Surrogate-model predictions

ML-r2SCAN+rVV10 predicts that β-W(110) on top of ScNi2(100) has a work per unit area to separate the interface into two free surfaces of 4.72 J/m2.